# Machine-learning estimates

[ML-r2SCAN] KAmO2(CO3) in P63/mmc: hole density of states mass = 13 m_e
[ML-r2SCAN] Rb2Ga2Sb2O7 in C2221: hole density of states mass = 7 m_e
[ML-r2SCAN+rVV10] VF6 in P4/mbm: hole density of states mass = 15 m_e
[ML-r2SCAN+rVV10] KBa4Bi3O in I4/mcm: hole density of states mass = 4 m_e
[ML-r2SCAN+rVV10] K3BiSe3 in P213: hole density of states mass = 15 m_e
[ML-r2SCAN] K3Na3Mg2H10 in I-42m: hole density of states mass = 3.0 m_e
[ML-r2SCAN+rVV10] C8H20N2O2S in C2/c: hole density of states mass = 13 m_e
[ML-r2SCAN] Be3ZnS4O16 in P321: hole density of states mass = 12 m_e
[ML-r2SCAN] BaB2Se4 in P21/c: hole density of states mass = 2.1 m_e
[ML-r2SCAN+rVV10] BiLaBr6 in I41/a: hole density of states mass = 5 m_e
[ML-r2SCAN+rVV10] S21H14N4 in Amm2: hole density of states mass = 6 m_e
[ML-r2SCAN+U+rVV10] Rb2MoI2F4 in I4/mmm: hole density of states mass = 5 m_e
[ML-r2SCAN+rVV10] Pb15H9FeO in P21: hole density of states mass = 1.9 m_e
[ML-r2SCAN] Rb2HfSe2S in C2/m: hole density of states mass = 2.1 m_e
[ML-r2SCAN+rVV10] MgZn2Cl6 in C2/c: hole density of states mass = 5 m_e
[ML-r2SCAN+rVV10] Rb8Sb2Se in Immm: hole density of states mass = 4 m_e
[ML-r2SCAN+rVV10] Mg3H2Sm2O8 in C2/c: hole density of states mass = 6 m_e
[ML-r2SCAN] Cu4O(AsO4)2 in Pnma: hole density of states mass = 9 m_e
[ML-r2SCAN+U] YbMnF7 in P21: hole density of states mass = 18 m_e
[ML-r2SCAN+rVV10] Cs6Nd4ScBiS12 in Cc: hole density of states mass = 4 m_e
[ML-r2SCAN] RbNa2HO2 in P3m1: hole density of states mass = 15 m_e
[ML-r2SCAN+rVV10] CsK2NaCl4 in P2/m: hole density of states mass = 6 m_e
[ML-r2SCAN+rVV10] Cs2SbOI5 in Cmcm: hole density of states mass = 2.3 m_e
[ML-r2SCAN+rVV10] N18H22MgO14 in P-1: hole density of states mass = 10 m_e
[ML-r2SCAN] Ba2AlGe2RhF16 in P21: hole density of states mass = 24 m_e
[ML-r2SCAN+U] BiNiO3 in P-1: hole density of states mass = 5 m_e
[ML-r2SCAN+rVV10] Rb2SeTeS in P21/m: hole density of states mass = 2.9 m_e
[ML-r2SCAN+U+rVV10] FrCrH4 in C2/m: hole density of states mass = 19 m_e
[ML-r2SCAN+rVV10] In7GaSb8 in F-43m: hole density of states mass = 1.1 m_e
[ML-r2SCAN] YNaOS in R-3m: hole density of states mass = 3.0 m_e
[ML-r2SCAN] K5PuO6 in C2/m: hole density of states mass = 11 m_e
[ML-r2SCAN] cotunnite-type EuF2: hole density of states mass = 41 m_e